Surrogate-model predictions

film of Pt2Si (100) on MgTiO3 (01-12) by estimated r²SCAN+rVV10 (remark: this method failed a lab check: work of separation) → interface separation energy 1.25 J/m2